Surrogate-model predictions

## sapphire (aluminium oxide), Ni in an interstitial position complexed with a Ga-for-Al substitution
ML-HSE06 results
remark: shallow levels aren't counted
transition level below conduction band (+2/+1): 5.3 eV

## ferroelectric orthorhombic hafnium dioxide, Se-for-O substitution complexed with a Ni-for-Hf substitution
surrogate HSE06 results
remark: shallow levels aren't counted
transition level below conduction band (-2/-3): 1.03 eV

## 2H-tungsten(IV) selenide (P63/mmc), Hf-for-W substitution complexed with a Be-for-W substitution
ML-predicted HSE06 results
remark: shallow levels aren't counted
transition level below conduction band (-1/-2): 0.74 eV

## rutile stannic oxide (P42/mnm), Cl-for-O substitution complexed with an As-for-O substitution
ML-HSE06 results
remark: shallow levels aren't counted
transition level below conduction band (+4/+2): 1.76 eV

## α-quartz GeO2 (P3121), F on O's site next to Ta on Ge's site
ML-HSE06 results
remark: shallow levels aren't counted
transition level below conduction band (+2/0): 2.22 eV

## β-gallia, S-for-O substitution complexed with an As-for-O substitution
ML-predicted HSE06 results
remark: shallow levels aren't counted
transition level below conduction band (0/-1): 1.32 eV

## zinc blende carborundum, S-for-Si substitution complexed with a Lu-for-C substitution
ML-predicted HSE06 results
remark: shallow levels aren't counted
transition level below conduction band (+1/0): 0.04 eV

## tungstenite (tungsten disulphide) (P63/mmc), Mn in an interstitial position complexed with a Cl-for-S substitution
ML-estimated HSE06 results
remark: shallow levels aren't counted
transition level below conduction band (+2/+1): 0.91 eV